Surrogate-model predictions

* zinc-blende BN, As on the N site next to P on the B site: ML-predicted HSE06 binding energy (positive if they attract) (As_N(0) + P_B(+2) → As_N–P_B(+2)) 0.07 eV
* o-HfO2 in Pca21, P replacing an O atom beside P replacing a Hf atom: estimated HSE06 (remark: shallow levels aren't counted) charge transition level (+6/+4) below the conduction band minimum 4.33 eV
* 4H-SiC, Si-site vanadium adjacent to an interstitial Be atom: ML-estimated HSE06 hybrid DFT binding energy Eb (vanadium(Si)[-] + Be(i)[0] -> (vanadium(Si)–Be(i))[-], positive means attraction) 0.97 eV
* silicon, interstitial Cl next to interstitial Co: ML-HSE06 (remark: shallow levels aren't counted) +2/+1 charge-state transition energy above the VBM 0.57 eV
* monoclinic ZrO2, complex of Li at a Zr site and Y in place of one Zr atom: surrogate HSE06 complex binding energy, Li_Zr(-1) + Y_Zr(-1) → Li_Zr–Y_Zr(-2) 0.3 eV